Approximate values: calculated results with some random noise added.

The table lists the approximate HSE06 migration barrier (within the (0 0 1) plane) for In$_\text{i}$ diffusion in rhombohedral FOY (R-3m, +3 charge state) (remark: r2SCAN's barrier changed by +0.36 eV from the smaller supercell to the larger, so it may not be converged in the cell's size; In r2SCAN the search met a form with two or more host atoms on other elements' sites, 3.2 eV under the path's top; The lowest form's or the saddle's largest moves, in the smaller cell and then in HSE06, add up to over 0.8 Å, so HSE06's value is less sure) as 3.42 eV.
Modelling Fe$_\text{i}$ diffusion in polar orthorhombic HfO$_{2}$ (Pca2$_{1}$, +3 charge state, unpaired electrons: 1) (remark: If the spin changes on the way, to 5 unpaired electrons, the barrier in r2SCAN could be as low as 2.20 eV; If the spin changes on the way, to 5 unpaired electrons, the barrier in HSE06 could be as low as 2.04 eV; If the spin changes on the way, to 3 unpaired electrons, the barrier in r2SCAN in the smaller cell could be as low as 2.30 eV) with approximate r2SCAN, one finds that the upper bound on the migration barrier (within the (0 1 0) plane) is about 3.81 eV.
In approximate HSE06, the migration barrier (along [0 1 0]) associated with V$_\text{O}$-mediated N$_\text{O}$ diffusion in anatase O$_{2}$Ti (I4$_{1}$/amd, +1 charge state) (remark: The lowest form's or the saddle's largest moves, in the smaller cell and then in HSE06, add up to over 0.8 Å, so HSE06's value is less sure) is 1.2 eV.
With exchange and correlation described by approximate r2SCAN, the segregation energy (from the interior of Si) for Bi in place of Ge or Si at the interface of Si on Si0.75Ge0.25(001) (0.83×10¹⁴ per cm²) (remark: the alloy is an ordered stand-in) is about -0.1 eV.
Modelling V$_\text{O}$-mediated F$_\text{O}$ diffusion in bixbyite O$_{3}$Y$_{2}$ (Ia-3, +1 charge state) with approximate r2SCAN, one finds that the top of the highest hop in which the guest moves is 1.18 eV.
The approximate HSE06 number for the binding energy (positive if they attract) (Fermi level at the conduction band's bottom) of the (Si$_\text{Zr}$ + Sr$_\text{Zr}$) complex in baddeleyite (O$_{2}$Zr) (remark: some electrons of Si_Zr(-2) may be the host's own) is 0.2 eV.
In the case of Sb replacing N at the interface between Al$_{0.25}$Ga$_{0.75}$N and the GaN(0001) substrate (0.71×10¹⁴ per cm²), the segregation energy (from the interior of GaN) from approximate r2SCAN is -0.06 eV.
Note that the approximate HSE06 segregation energy (from the interior of Si) for the Si/Si$_{0.75}$Ge$_{0.25}$(001) heterostructure with Tl replacing an interfacial Ge or Si atom (1.66×10¹⁴ per cm²) (remark: the alloy is an ordered stand-in) is about -0.20 eV.
Note that the approximate r2SCAN segregation energy (from the interior of In0.25Ga0.75N) for C replacing N at the interface between In$_{0.25}$Ga$_{0.75}$N and the GaN(0001) substrate (2.85×10¹⁴ per cm²) is 0.1 eV.
We report the approximate r2SCAN+rVV10 with HSE06 band edges hole barrier from the lower sheet into the upper for a vertical GeSe/Sb$_{2}$Te$_{2}$Se heterostructure of monolayers (remark: this method failed a lab check: barrier for holes) as about 0.1 eV.
With the approximate HSE06 functional, the binding energy (positive if they attract) (between neutral defects) for the (N$_\text{B}$ + Si$_\text{B}$) complex in h-BN (remark: the host may rearrange around N_B–Si_B(0)) works out to 0.95 eV.
With exchange and correlation described by approximate r2SCAN, the free energy of segregation to grain boundaries for the As impurity in Ti at T = 900 K is -0.37 eV.
Note that the approximate HSE06 binding energy (positive if they attract) (between neutral defects) for the (Al$_\text{Si}$ + Te$_\text{Si}$) complex in diamond cubic Si is 2.3 eV.
